Estimates, from a fitted model

Columns: ML-estimated second-order elastic constant C11 [GPa]; ML-estimated Debye temperature θ_D [K]; ML-estimated ΔH_f [eV per atom]
YbCrSeO6: 275 448 -2.13
PbMg0.2Nb0.8O3: 152 323 -2.29
CsKBr2: 33.4 140 -2.07
ZrC0.658N0.282: 473 684 -1.38
Ca2CdInGa2As5: 98 260 -0.67
K3AuSe3: 28.6 155 -0.96
Rb6Fe2Ag3Bi3Br22: 31.6 133 -1.16
BaMg(GeO3)2: 158 409 -2.57
Sr3YRhO6: 194 434 -2.87
CsErO2 (R-3m): 173 301 -3.01
Mn0.15Sc0.85 (Fm-3m): 100 351 -0.08
ScNi2B2O: 366 581 -1.20
Be0.9Pd0.1: 282 849 -0.17
SiH3: 10.8 254 0.08
Ba2Co3NiF12: 120 339 -2.94
LaW: 120 162 0.20